ML-r2SCAN gives Hf4GeP3 [P6_3/mmc, No. 194] an estimated bandgap of 0.00 eV.
ML-r2SCAN predicts that glassy Hf–Si–Sr–O (20.8 at.% Hf, 9.7 at.% Si, 4.2 at.% Sr and 65.3 at.% O) (remark: a learned potential made the glass) has a total dielectric constant (electronic + ionic) of 12.8.
ML-r2SCAN+rVV10 predicts that amorphous Si55Au45 oxide (remark: a learned potential made the glass) has a mass density of 4.97 g cm⁻³.
ML-r2SCAN+rVV10 predicts that glassy Hf–Al–Si–O (23.3 at.% Hf, 8.3 at.% Al, 3.1 at.% Si and 65.3 at.% O) (remark: a learned potential made the glass) has an E of 144 GPa.
ML-r2SCAN gives a dilute Sn solute in Ag [Fm-3m] a heat of solution with respect to the pure elemental solute of 0.04 eV.
ML-r2SCAN predicts that MoSn15Ge8Si7As [P1, No. 1] has a compression modulus of 57 GPa.
ML-HSE06 gives the (11-1) surface of Sr2Pd3PbS6O24 [P2/m] (from the bulk band edges) an ionization energy of 7.86 eV.
ML-r2SCAN gives glassy La–Si–O (21.8 at.% La, 15.2 at.% Si and 63 at.% O) (remark: a learned potential made the glass) an energy of formation of -3.44 eV/atom.